Estimates for ideal, clean interfaces

Compound	Theory	Remark	Work of separation W_sep [J m-2]
C2/m CoGe(100) on P63/mmc K3Sb(10-10)	ML-estimated r²SCAN+rVV10	this method failed a lab check: work of separation	0.91
cubic La (110) on a monoclinic ScTaO4 (010) substrate	ML-estimated r²SCAN+rVV10	this method failed a lab check: work of separation	1.36